MoSnMgO₆ in P3̄1c, at T = 300 K by ML-r2SCAN => lattice thermal conductivity κl in the absence of isotopic disorder 4.6 W/(m·K)
Ga₂SiSe in I4̄2d, at T = 300 K by ML-r2SCAN => lattice thermal conductivity κl in the absence of isotopic disorder 11.8 W/(m·K)
SrYO₅P in Pnma, at T = 300 K by ML-r2SCAN => lattice thermal conductivity κl in the absence of isotopic disorder 2.28 W/(m·K)
SeO3 in R-3c, at 300 K by ML-r2SCAN => lattice thermal conductivity κl in the absence of isotopic disorder 47 W/(m·K)